ML-r²SCAN gives a (110) slab of Rb2ZnSnSe4 (I-42m) an ionization potential of 3.42 eV.
ML-r²SCAN gives a (11-20) slab of Er(ClO4)3 (P6_3/m) (remark: 4f levels left out) an ionization potential of 8.86 eV.
ML-r²SCAN predicts that a (0001) slab of SrPtTeO6 (P312) has an ionization potential of 3.60 eV.
ML-r2SCAN+U+rVV10 predicts that a (201) slab of ZnMnGeO4 (Pnma) has an ionization potential of 5.52 eV.
ML-r²SCAN gives a (10-1) slab of Tm2YH3O3 (C2) (remark: 4f levels left out) an ionization potential of 5.46 eV.
ML-r²SCAN predicts that a (110) slab of HgAl2SiSb4 (I-4) has an ionization potential of 4.95 eV.
ML-r²SCAN predicts that a (110) slab of Ba3InAsP2 (Cmce) has an ionization potential of 3.12 eV.
ML-r2SCAN+rVV10 gives a (10-1) slab of C10H10BaO8S2 (C2/c) an ionization potential of 5.98 eV.
ML-r²SCAN predicts that the (30-1) surface of Hf2GaNi2Sb (C2) has an ionization potential of 4.10 eV.
ML-r2SCAN+U gives a (10-14) slab of EuScO3 (R-3c) an ionization potential of 5.88 eV.
ML-r2SCAN+rVV10 gives a (010) slab of Ag2HgSnS4 (Pc) an ionization potential of 5.93 eV.
ML-r²SCAN predicts that a (110) slab of C10H8Hg2N6S4 (C2/c) has an ionization potential of 6.52 eV.
ML-r²SCAN predicts that a (0001) slab of TiZr2N4 (P-3m1) has an ionization potential of 6.33 eV.
ML-r2SCAN+D4 predicts that a (11-21) slab of Au7P10I (P-62m) has an ionization potential of 5.37 eV.
ML-r²SCAN predicts that a (112) slab of Gd2FePtO6 (P2_1/c) has an ionization potential of 4.80 eV.
ML-r2SCAN+rVV10 predicts that a (0001) slab of SnTe2 (P-3m1) has an ionization potential of 5.46 eV.
ML-r²SCAN gives a (100) slab of LiIn2WO6 (P2_1/c) an ionization potential of 4.13 eV.
ML-r2SCAN+rVV10 gives a (120) slab of CuMgAlTe3 (P2_1) an ionization potential of 5.22 eV.
ML-r2SCAN+rVV10 predicts that the (101) surface of PbGeS3 (Pnma) has an ionization potential of 5.56 eV.
ML-r²SCAN predicts that a (10-10) slab of K4Ge2Si3O12 (R-3c) has an ionization potential of 4.94 eV.
ML-r²SCAN gives a (001) slab of AuVO4 (I4_1/a) an ionization potential of 7.79 eV.
ML-r²SCAN predicts that a (010) slab of BiCrTa2O8 (Imm2) has an ionization potential of 5.95 eV.
ML-r2SCAN+rVV10 predicts that the (11-20) surface of PdPbI6 (R-3) has an ionization potential of 6.08 eV.
ML-r²SCAN gives the (101) surface of Ag2SrSnS4 (I-42m) an ionization potential of 4.53 eV.